* amorphous Mg-B-O (cation ratio Mg:B = 53:47): ML-r²SCAN with HSE06's shift (remark: a learned potential made the glass; this method failed a lab check) estimated Tauc gap 6.1 eV